Surrogate-model predictions for materials that may not exist (not first-principles results).

With ML-r2SCAN meta-GGA, we obtain for a neutral gadolinium monovacancy (V_{Gd}) in Gd₂WO₆ in Pca2₁, no. 29 (in the gadolinium-rich limit) a formation energy of 13.15 eV.